Formula  Theory  Remark  n-SBH [eV]
Nb6C5/AlGaN2(0001) Schottky junction  ML-r2SCAN with HSE06 band edges  this method failed a lab check  2.05